Estimated by a model fitted to DFT

4H-CSi in P6₃mc, #186, N_Si-F_C associate by ML-HSE06 (remark: shallow levels aren't counted) => transition level above valence band (+1/0) 2.06 eV
baddeleyite-type HfO₂, Oᵢ-Al_Hf associate by ML-predicted HSE06 => binding energy (positive if they attract) (Al_Hf(-1) + O_i(-2) → Al_Hf–O_i(-3)) 0.03 eV